Learned estimates of DFT results for known or invented materials (not simulated directly).

ML-r²SCAN run on orthorhombic GeSi5 (Pmma), temperature: 300 finished: mean κ_lat at 300 K with no phonon–isotope scattering (r2SCAN phonon BTE) = 63 W/mK
ML-r2SCAN+rVV10 run on C9H14ClNO4 (P-1), at 300 K finished: lattice thermal conductivity without isotope scattering = 1.38 W/mK
ML-r2SCAN+rVV10 run on SrSn3I8 (R-3m), at 300 K finished: lattice thermal conductivity without isotope scattering = 0.64 W/mK
ML-r²SCAN run on trigonal Ca3Nb6O11 (P-3m1), evaluated at temperature T = 300 K finished: lattice thermal conductivity without isotope scattering = 13.6 W/mK